crystal; space group; system; functional; remark; result
AgCu2PS4(010) [Pmn21] on In6S7(100) [P21/m]; -; -; ML-r2SCAN+rVV10; this method failed a lab check; work of separation 0.40 J/m²
(100)-oriented BaYCrO4 surface; I4mm, tetragonal; from the bulk band edges; ML-r2SCAN+U; -; ionization potential 3.44 eV
Zr2N2Po; P42/nmc; interstitial N; ML-r2SCAN with HSE06 band edges; further charges may be stable; transition level above valence band (+1/0) 0.06 eV
Al4Cd4Ag2Se3S8; Pc, monoclinic; -; ML-HSE06 hybrid DFT; -; estimated band gap 2.71 eV